Surrogate-model predictions

We ran estimated r2SCAN+rVV10 on cubic Co2MnSi(111) with a MgCu2-type YPt2(111) overlayer and found that its interfacial work of separation is 3.7 J m-2.

When tetragonal Ba2Nb5O9(001) with an orthorhombic Zr3AlN(001) overlayer is calculated with estimated r2SCAN+rVV10, the interfacial work of separation is 2.29 J m-2.

When orthorhombic SrZnO2(101) with a trigonal PtSe2(0001) overlayer is calculated with estimated r2SCAN+rVV10 (remark: this method failed a lab check: work of separation), the interfacial work of separation is 0.54 J m-2.

We ran estimated r2SCAN+rVV10 on hexagonal close-packed Os(0001) with a MgCu2-type HfMo2(110) overlayer and found that its interfacial work of separation is 5.41 J m-2.

When trigonal SnS2(0001) with a hexagonal CuS(0001) overlayer is calculated with estimated r2SCAN+rVV10 (remark: this method failed a lab check: work of separation), the interfacial work of separation is 1.14 J m-2.

We ran estimated r2SCAN+rVV10 on cubic LaRu2(110) with a cubic La(110) overlayer and found that its interfacial work of separation is 3.28 J m-2.

We ran estimated r2SCAN+rVV10 on hexagonal ZrB2(11-20) with a monoclinic MoO2(100) overlayer and found that its interfacial work of separation is 2.19 J m-2.

When hexagonal Tc(10-10) with a hexagonal Ta2AlC(0001) overlayer is calculated with estimated r2SCAN+rVV10, the interfacial work of separation is 5.94 J m-2.

We ran estimated r2SCAN+rVV10 on P63/mmc Re(10-10) on Pm-3m Sc3InN(110) and found that its interfacial work of separation is 3.23 J m-2.

When columbite-type MgNb2O6(100) with an orthorhombic K2SO4(100) overlayer is calculated with estimated r2SCAN+rVV10, the interfacial work of separation is 1.14 J m-2.

We ran estimated r2SCAN+rVV10 on cubic ZrRh3(111) with a cubic V3Sn(110) overlayer and found that its interfacial work of separation is 5.03 J m-2.

When Cmcm Sr2Ta2O7(010) on Pnma CaZrO3(010) is calculated with estimated r2SCAN+rVV10, the interfacial work of separation is 1.29 J m-2.

We ran estimated r2SCAN+rVV10 on cubic VFeSb(100) with a tetragonal Sn(110) overlayer (remark: this method failed a lab check: work of separation) and found that its interfacial work of separation is 2.23 J m-2.

When cubic La(100) with a C11b TaNi2(110) overlayer is calculated with estimated r2SCAN+rVV10, the interfacial work of separation is 3.08 J m-2.

We ran estimated r2SCAN+rVV10 on cubic ScPdSb(110) with a fluorite-type PtIn2(110) overlayer (remark: this method failed a lab check: work of separation) and found that its interfacial work of separation is 2.43 J m-2.

We ran estimated r2SCAN+rVV10 on R-3m Pt3Te4(0001) on P-62m TaN(10-10) and found that its interfacial work of separation is 1.69 J m-2.

We ran estimated r2SCAN+rVV10 on I41md TaP(101) on P4/mbm Mo3B2(201) and found that its interfacial work of separation is 3.98 J m-2.

When cubic Ca3BiN(110) with a cubic YZn(100) overlayer is calculated with estimated r2SCAN+rVV10 (remark: this method failed a lab check: work of separation), the interfacial work of separation is 1.34 J m-2.

When hexagonal TaSi2(0001) with a cubic TaIr3(111) overlayer is calculated with estimated r2SCAN+rVV10, the interfacial work of separation is 5.36 J m-2.

We ran estimated r2SCAN+rVV10 on Pm-3m TbHg(100) on P63/mmc NiAs(10-10) and found that its interfacial work of separation is 3.16 J m-2.

We ran estimated r2SCAN+rVV10 on Pnnm PtGe2(010) on F-43m AlAs(100) (remark: this method failed a lab check: work of separation) and found that its interfacial work of separation is 1.61 J m-2.

When tetragonal LaOF(101) with a trigonal La2O2Se(0001) overlayer is calculated with estimated r2SCAN+rVV10, the interfacial work of separation is 1.75 J m-2.

We ran estimated r2SCAN+rVV10 on I4/mmm Sr4P2O(110) on R3m InSe(0001) and found that its interfacial work of separation is 0.41 J m-2.

We ran estimated r2SCAN+rVV10 on P21/c Co2Al9(011) on R-3m LiRhO2(0001) (remark: this method failed a lab check: work of separation) and found that its interfacial work of separation is 1.3 J m-2.